Machine-learning estimates, not calculations

formula  functional  work of separation [J/m²]
P6322 Ni3N(11-21) on I4/mcm Ta2Si(101)  ML-estimated r²SCAN+rVV10  4.8
CuInS2(101) [I-42d] grown on SrCN2(11-20) [R-3m]  ML-estimated r²SCAN+rVV10  1.2